Surrogate-model predictions

At the ML-hybrid DFT (HSE06) level, the complex formed by Nb at the Sn position and W at the Sn position in α-SnO (space group P4/nmm, #129) shows a binding energy (Nb_Sn^{+1} + W_Sn^{0} ⇌ (Nb_Sn–W_Sn)^{+1}, energy cost of separating the pair) of 0.11 eV. According to ML-hybrid DFT (HSE06), the complex formed by Fe at the Ga position and Sn at the Zn position in InGaZnO4 (space group P2/m, #10) (an ordered alloy) has a binding energy (Fe_Ga^{0} + Sn_Zn^{+2} ⇌ (Fe_Ga–Sn_Zn)^{+2}, energy cost of separating the pair) of 0.04 eV. At the ML-predicted hybrid DFT (HSE06) level, the complex formed by Ca at the Ge position and an interstitial K atom in alpha-quartz GeO2 shows a binding energy (Ca_Ge^{-1} + K_i^{+1} ⇌ (Ca_Ge–K_i)^{0}, energy cost of separating the pair) of 1.59 eV. According to ML-estimated hybrid DFT (HSE06), the complex formed by Mo at the C position and N at the C position in 3C-SiC (space group F-43m, #216) has a binding energy (Mo_C^{+1} + N_C^{+1} ⇌ (Mo_C–N_C)^{+2}, energy cost of separating the pair) of -0.23 eV. According to estimated hybrid DFT (HSE06), the complex formed by C at the Ga position and Ge at the Ga position in β-Ga2O3 (space group C2/m, #12) (remark: shallow levels aren't counted) has a trap level E_t − E_v (+3/+2) of 0.09 eV. At the ML-hybrid DFT (HSE06) level, interstitial H next to interstitial N in C (space group Fd-3m) (remark: shallow levels aren't counted) shows a trap level E_t − E_v (0/-1) of 4.67 eV. At the ML-estimated hybrid DFT (HSE06) level, the complex formed by Ca at the Al position and Sc at the Al position in wurtzite AlN shows a binding energy (Ca_Al^{-1} + Sc_Al^{0} ⇌ (Ca_Al–Sc_Al)^{-1}, energy cost of separating the pair) of -0.04 eV. According to estimated hybrid DFT (HSE06), the complex formed by Fe at the La position and Zn at the La position in hexagonal La2O3 (remark: shallow levels aren't counted) has a trap level E_t − E_v (+1/0) of 0.89 eV. According to ML-hybrid DFT (HSE06), the complex formed by Al at the Hf position and Sr at the Hf position in ordered Hf0.5Zr0.5O2 (space group Pc, #7) (an ordered alloy) has a binding energy (Al_Hf^{0} + Sr_Hf^{0} ⇌ (Al_Hf–Sr_Hf)^{0}, energy cost of separating the pair) of 1.42 eV. At the surrogate hybrid DFT (HSE06) level, the complex formed by Cu at the Ga position and Ta at the Ga position in cubic GaAs (remark: shallow levels aren't counted) shows a trap level E_t − E_v (0/-1) of 1.11 eV. According to estimated hybrid DFT (HSE06), F on O's site next to interstitial Cu in alpha-Al2O3 (space group R-3c) has a binding energy (F_O^{+1} + Cu_i^{+1} ⇌ (F_O–Cu_i)^{+2}, energy cost of separating the pair) of -0.23 eV. According to estimated hybrid DFT (HSE06), the complex formed by Be at the Ga position and an interstitial Cr atom in zinc-blende GaSb has a binding energy (Be_Ga^{-1} + Cr_i^{+1} ⇌ (Be_Ga–Cr_i)^{0}, energy cost of separating the pair) of 0.43 eV. According to ML-DFT (r2SCAN), Ti interstitial migration in bulk 2H-WSe2 (space group P63/mmc, #194) (+1 charge state) has a migration barrier of 1.64 eV. According to surrogate hybrid DFT (HSE06), As migration by the interstitial mechanism in MgO (space group Fm-3m) (rock-salt, charge +1) has a migration barrier of 0.77 eV. At the ML-estimated hybrid DFT (HSE06) level, the complex formed by Hf at the Ga position and the Ga vacancy in hexagonal GaN shows a binding energy (p-type limit, E_F = E_v, energy cost of separating the pair) of -0.31 eV. At the estimated hybrid DFT (HSE06) level, the complex formed by the B vacancy and an interstitial Co atom in hexagonal BN (remark: shallow levels aren't counted) shows a trap level E_t − E_v (+1/0) of 1.54 eV. According to ML-estimated hybrid DFT (HSE06), the complex formed by Nb at the Be position and Sc at the Be position in α-BeO has a binding energy (Nb_Be^{-1} + Sc_Be^{+1} ⇌ (Nb_Be–Sc_Be)^{0}, energy cost of separating the pair) of 1.91 eV. At the ML-predicted hybrid DFT (HSE06) level, Nb migration by the interstitial mechanism in LaAlO3 (space group R-3c) (rhombohedral, charge +2) shows a migration barrier of 2.01 eV. According to ML-estimated hybrid DFT (HSE06), the complex formed by Mg at the Zr position and the Zr vacancy in m-ZrO2 (remark: shallow levels aren't counted) has a trap level E_t − E_v (-2/-4) of 2.23 eV. At the ML-estimated hybrid DFT (HSE06) level, the complex formed by substitutional S and an interstitial Li atom in diamond-cubic Ge (space group Fd-3m, #227) shows a binding energy (S_Ge^{0} + Li_i^{+1} ⇌ (S_Ge–Li_i)^{+1}, energy cost of separating the pair) of 0.61 eV. At the surrogate hybrid DFT (HSE06) level, F on O's site next to K on Ti's site in rutile TiO2 (space group P42/mnm) (remark: shallow levels aren't counted) shows a trap level E_t − E_v (+2/+1) of 0.55 eV. At the ML-predicted hybrid DFT (HSE06) level, the complex formed by C at the Si position and Zr at the Si position in β-Si3N4 (space group P63/m, #176) (remark: shallow levels aren't counted) shows a trap level E_t − E_v (+1/0) of 0.74 eV. According to estimated hybrid DFT (HSE06), O on F's site next to interstitial Li in CaF2 (space group Fm-3m) (remark: shallow levels aren't counted) has a trap level E_t − E_v (+1/0) of 3.22 eV. According to surrogate DFT (r2SCAN), Y interstitial migration in zinc-blende InP (space group F-43m, #216) (+3 charge state) has a migration barrier of 1.53 eV.